Estimated by a model fitted to DFT

surrogate HSE06 predicts that an extra, interstitial hydrogen atom beside a cobalt interstitial in α-Al2O3 (R-3c) (remark: shallow levels aren't counted) has a E(-1/-2) − E_VBM of 7.66 eV.
ML-estimated HSE06 predicts that substitutional Sn on the Al sublattice beside C substituting for O in rhombohedral LaAlO3 (remark: shallow levels aren't counted) has a transition level above valence band (0/-1) of 3.16 eV.